We used a machine-learned model to estimate what the named method would give for every value below; these are not calculations or measurements. Some random noise has been added.

Checked the surrogate HSE06 binding energy (energy released when two neutral defects form a neutral pair) for bulk 2H-MoS2 containing interstitial F and an extra Na atom between lattice sites as nearest neighbours and got 1.1 eV.
We report the surrogate HSE06 neutral-state binding energy for a vacant O site next to the B-on-Mg substitution in rock-salt MgO as 1.23 eV.
For reference, the surrogate r2SCAN+rVV10 relaxed interfacial work of separation for Hf(0001) in contact with baddeleyite-type HfO2(111) across an interface containing H at an areal density of 4.1 nm^-2 (remark: this method failed a lab check: a work of adhesion's change between two substrates) is 2.0 J/m².
The surrogate HSE06 number for the incremental interstitial binding energy of the complex formed when a single Ti interstitial joins a vacancy decorated with two Si on adjacent substitutional sites in germanium (remark: all defects neutral) is about 3.49 eV.
With surrogate HSE06, the binding energy (cost of moving the two defects far apart, all species neutral) for the Re-on-Sr substitution next to the Ti vacancy in SrTiO3 (I4/mcm) is about 6.0 eV.
Question: For an interstitial Nb atom in the interfacial region of La5Si3 (relaxed from COD 1531377)/Ge(001) (remark: an idealized interface), what is the minimum segregation energy (interface minus semiconductor interior, at the most favourable site) in surrogate r2SCAN? Answer: about -2.4 eV.
At the surrogate r2SCAN+rVV10 level, the relaxed interfacial work of separation for a film of Bi(0001) on anti-rutile-type Ti2N(101) with Cl impurities at 4.4e14 cm⁻² at the interface (remark: this method has passed no lab check, and failed one on pairs that react) is 0.46 J/m².
In the case of H occupying one O site in the first coordination shell of Ba substituting for Hf in HfO2 (P21/c), the complex binding energy (sum of the two neutral formation energies minus that of the neutral pair) from surrogate HSE06 is 2.1 eV.
Here the relaxed work of separation for Cu(111) in contact with CaO(001) (rock salt structure) across an interface containing a sheet density of 1.1e15 Cl atoms per cm² (remark: this method failed a lab check: a work of adhesion's change between two substrates) is given by surrogate r2SCAN+rVV10 as 0.60 J/m².
For CuAl2-type Ni2B(101) covered first with 2.5 Mg atoms per square nanometre and then with Sn(100) (remark: not checked against measurements), the relaxed work of separation (impurity left on the energetically preferred surface) expected from surrogate r2SCAN is 1.8 J/m2.
The value we adopt for the surrogate HSE06 interstitial trapping energy (energy before capture minus energy after, neutral charge states throughout) of the Ag_i defect held at the dopant-decorated vacancy Mg2V in germanium is about 2.5 eV.
